Surrogate-model predictions

Q: What does ML-predicted r2SCAN+rVV10 give for ZnPdF$_{6}$(01$\bar{1}$2) covered by SnWO$_{4}$(010)?
A: The work of separation is 2 J/m².

Task: estimate the ML-predicted r2SCAN+rVV10 result for Pm-3m PaIr3(100) on Fm-3m Rh(100).
Answer: work of separation 5 J/m²

Q: What does ML-predicted r2SCAN+rVV10 give for the AlN(10$\bar{1}$0)–Ce(001) interface (remark: this method failed its lab check)?
A: The work of separation is 2.2 J/m².

Task: estimate the ML-predicted r2SCAN+rVV10 result for Hf$_{2}$Si(101) covered by FeAl$_{6}$(100).
Answer: work of separation 3.5 J/m²

Q: What does ML-predicted r2SCAN+rVV10 give for Al(110) covered by ZrRh$_{3}$(111)?
A: The work of separation is 3.9 J/m².

Task: estimate the ML-predicted r2SCAN+rVV10 result for NaInSe$_{2}$(01$\bar{1}$2) covered by Ba$_{2}$ZrS$_{4}$(110).
Answer: work of separation 0.7 J/m²

Q: What does ML-predicted r2SCAN+rVV10 give for CaF$_{2}$(110) covered by Ca$_{3}$SiO(001)?
A: The work of separation is 1.3 J/m².

Task: estimate the ML-predicted r2SCAN+rVV10 result for Cmcm CaPtO3(010) on Cmc21 Ag5SbS4(010).
Answer: work of separation 1 J/m²

Q: What does ML-predicted r2SCAN+rVV10 give for NbGa$_{3}$(112) covered by Al(111)?
A: The work of separation is 2.4 J/m².

Q: What does ML-predicted r2SCAN+rVV10 give for ZrB$_{2}$(11$\bar{2}$0) covered by Pd$_{4}$S(110)?
A: The work of separation is 4.5 J/m².

Q: What does ML-predicted r2SCAN+rVV10 give for I4/mmm TaNi2(110) on Cmcm YGe(001)?
A: The work of separation is 2.8 J/m².

Task: estimate the ML-predicted r2SCAN+rVV10 result for LaRh$_{2}$(111) covered by Sc$_{3}$InN(111).
Answer: work of separation 2.7 J/m²

Q: What does ML-predicted r2SCAN+rVV10 give for Fm-3m Cs2PtCl6(110) on Fm-3m K2PtCl6(110)?
A: The work of separation is 0.3 J/m².

Q: What does ML-predicted r2SCAN+rVV10 give for NaF(100) covered by TaON(100)?
A: The work of separation is 0.3 J/m².

Q: What does ML-predicted r2SCAN+rVV10 give for P63/mmc NbSe2(0001) on C2/m Lu2Si2O7(110) (remark: this method failed a lab check: work of separation)?
A: The work of separation is 0.3 J/m².

Q: What does ML-predicted r2SCAN+rVV10 give for B$_{13}$C$_{2}$(01$\bar{1}$2) covered by PdCu$_{3}$(110)?
A: The work of separation is 3.7 J/m².